| Compound | Symmetry | Functional | Result |
|---|---|---|---|
| Hf3Al2V2Pd2 | P-3 | ML-DFT (r2SCAN) | ρ × λ (worst axis) 41 ×10⁻¹⁶ Ω m² |
| hexagonal MoS$_{2}$ (0001)/hexagonal LaCu$_{2}$ (0001) stack, coincidence cell 2 | - | ML-r2SCAN+rVV10 | closest atomic contact across the interface 2.5 Å |
| CoRuTe4 | P21/c | ML-DFT (r2SCAN) | interband imaginary permittivity ε″ at 1.5 eV 13 |
| K$_{2}$Sn$_{2}$TaNbO$_{10}$ | #7 | ML-DFT (r2SCAN) | predicted minimum direct band gap 3.3 eV |